Output of a DFT surrogate for possibly hypothetical materials (not simulated directly)

We ran ML-r²SCAN on orthorhombic CaIn12La3Pt6Y2 (space group Amm2) and found that its λ at the reflectance dip is 483 nm. When orthorhombic BeLu (space group Cmcm) is calculated with ML-r2SCAN+rVV10, the λ at the reflectance dip is 436 nm.